{"formula": "ScGeBiS4", "sg": "P3", "xc": "ML-r²SCAN shifted to the HSE06 gap with spin–orbit coupling", "birefringence in the long-wavelength limit": 0.186}
{"formula": "FrCsH2I2F2", "sg": "Cm, #8", "xc": "ML-r²SCAN+rVV10 shifted to the HSE06 gap", "lowest photon energy with direct absorption coefficient α_dir ≥ 1 μm⁻¹ [eV]": 5.01}
{"formula": "Pt3ScS4", "sg": "Pm-3n, #223", "xc": "ML-DFT (r2SCAN)", "Im ε_inter at ħω = 5 eV": 7.52}
{"formula": "orthorhombic ScGe(001)/trigonal Mg4Ta2O9(0001) contact", "xc": "ML-r²SCAN+rVV10 with HSE06 band edges", "remark": "this method failed a lab check", "ΦBp [eV]": 4.64}
{"formula": "glaserite-type Rb1.5Na0.5RuO4", "xc": "ML-DFT (r2SCAN)", "splitting of the top two valence bands [eV]": 0.003}
{"formula": "ScTi2Rh3", "sg": "P4/mmm, #123", "xc": "ML-DFT (r2SCAN)", "Im ε_inter at ħω = 2 eV": 15.4}
{"formula": "K2RbF6", "sg": "P-3m1, #164", "xc": "ML-r²SCAN and HSE06", "reflectance in the transparent region below the gap": 0.0392}
{"formula": "Ba2AlNi3SnSb4", "sg": "P3m1, #156", "xc": "ML-r²SCAN+rVV10", "atomisation energy per atom [eV atom⁻¹]": 4.06}
{"formula": "Mg3Ge2O5(OH)4", "sg": "P31m, #157", "xc": "ML-r²SCAN shifted to the HSE06 gap", "optical birefringence at 589 nm": 0.0190}
{"formula": "P2Cu3PdSn4", "sg": "P-4m2, #115", "xc": "ML-DFT (r2SCAN)", "Im ε_inter at ħω = 0.75 eV": 47.9}
{"formula": "FeScSe3", "sg": "Fmm2, #42", "case": "at 300 kelvin", "xc": "ML-r²SCAN+rVV10", "volumetric heat capacity at constant volume [MJ/(m³ K)]": 1.70}
{"formula": "ordered Mg0.125Cd0.875Be4S5", "sg": "Pc, #7", "case": "at 300 kelvin", "xc": "ML-DFT (r2SCAN)", "lattice thermal conductivity at a crystallite size of 100 nm [W/m-K]": 4.4}
{"formula": "BaPb2(AsO4)2", "sg": "P-3, #147", "xc": "ML-r²SCAN+U", "longitudinal speed of sound [km/s]": 3.25}
{"formula": "Sr2MgNi2", "sg": "Fdd2, #43", "xc": "ML-DFT (r2SCAN)", "localised surface plasmon Q factor (−ε1/ε2) for 633 nm light": 0.30}
{"formula": "rhombohedral RbLaS2(0001)/hexagonal perovskite Ba5Nb4O15(0001) stack", "xc": "ML-r²SCAN+rVV10 with HSE06 band edges", "CBO (RbLaS2 − Ba5Nb4O15) [eV]": 1.42}
{"formula": "Mg2InSe4", "sg": "Cmcm, #63", "xc": "ML-DFT (r2SCAN)", "centroid of the phonon DOS [cm-1]": 141}
{"formula": "Pt7Cu", "sg": "Fm-3m, #225", "xc": "ML-DFT (r2SCAN)", "F_vib including zero-point energy at 1000 K [meV per atom]": -464}
{"formula": "Sr2YTaO6", "sg": "Fm-3m, #225", "xc": "ML-DFT (r2SCAN)", "lower limit of lattice thermal conductivity [W/m-K]": 1.26}
{"formula": "AgMgInSe3", "sg": "I-42d, #122", "xc": "ML-r²SCAN+rVV10", "TD [K]": 182}
{"formula": "AlOBr", "sg": "Pmmn, #59", "xc": "ML-r²SCAN+rVV10", "F_vib including zero-point energy at 200 K [meV per atom]": 50.3}
{"formula": "Lu3ScMg8", "sg": "R3m, #160", "xc": "ML-DFT (r2SCAN)", "Young's modulus [GPa]": 78}
{"formula": "Sr6Mg2N", "sg": "Fm-3m, #225", "xc": "ML-DFT (r2SCAN)", "Im ε_inter at ħω = 3 eV": 4.39}
{"formula": "Cu2Zn3Cl8", "sg": "C2/m", "xc": "ML-r²SCAN+rVV10 shifted to the HSE06 gap", "nc(589 nm)": 1.88}
{"formula": "Rh3IrSi4", "sg": "R-3, #148", "xc": "ML-DFT (r2SCAN)", "plasma frequency along the direction where it is lowest [eV]": 1.94}